Rough figures, taken from calculations and perturbed at random

- wurtzite AlN in P63mc, interstitial N next to interstitial N: approximate hybrid DFT (HSE06) (remark: the host may rearrange around N_i–N_i(-4); N_i–N_i(-4) may not be converged) transition level ε(2-/4-) measured down from the CBM 0.34 eV
- diamond cubic Si, pair made of hydrogen in an interstitial position and substitutional platinum (Hᵢ–Pt_{Si}): approximate hybrid DFT (HSE06) transition level ε(0/-) measured from the VBM 0.53 eV
- monoclinic HfO₂ in P2₁/c, No. 14, pair made of a hafnium vacancy and a niobium-for-hafnium substitution (V_{Hf}–Nb_{Hf}): approximate hybrid DFT (HSE06) (remark: the host may rearrange around Nb_Hf–v_Hf(+1); Nb_Hf–v_Hf can rearrange into a lower defect) transition level ε(+/3-) measured from the VBM 1.91 eV
- corundum (Al₂O₃), pair made of an aluminum vacancy and an yttrium-for-aluminum substitution (V_{Al}–Y_{Al}): approximate hybrid DFT (HSE06) (remark: Y_Al–v_Al can rearrange into a lower defect) transition level ε(-/3-) measured from the VBM 1.83 eV
- hexagonal GaN, pair made of a gallium vacancy and a carbon-for-nitrogen substitution (V_{Ga}–C_{N}): approximate hybrid DFT (HSE06) (remark: C_N–v_Ga(+4) can rearrange into a lower defect; C_N–v_Ga can rearrange into a lower defect; the host may rearrange around C_N(+3)) binding energy ((C_{N}-V_{Ga})⁴⁺ from C_{N}³⁺ + V_{Ga}⁺, positive means attraction) 5.82 eV
- 4H-SiC, pair made of nitrogen in an interstitial position and a titanium-for-silicon substitution (Nᵢ–Ti_{Si}): approximate hybrid DFT (HSE06) (remark: Ti_Si–N_i can rearrange into a lower defect) transition level ε(2+/+) measured from the VBM 0.85 eV
- h-BN, pair made of a carbon-for-boron substitution and a carbon-for-boron substitution (C_{B}–C_{B}): approximate hybrid DFT (HSE06) transition level ε(2+/+) measured from the VBM 2 eV
- beta-Ga₂O₃ in C2/m, No. 12, pair made of interstitial oxygen and a fluorine-for-oxygen substitution (Oᵢ–F_{O}): approximate hybrid DFT (HSE06) (remark: the host may rearrange around F_O–O_i(+2)) binding energy ((F_{O}-Oᵢ)²⁺ from F_{O}⁺ + Oᵢ⁺, positive means attraction) -0.11 eV
- monoclinic ZrO₂ in P2₁/c, No. 14, pair made of an oxygen vacancy and a calcium-for-zirconium substitution (V_{O}–Ca_{Zr}): approximate hybrid DFT (HSE06) binding energy ((Ca_{Zr}-V_{O})⁰ from Ca_{Zr}²⁻ + V_{O}²⁺, positive means attraction) 1.38 eV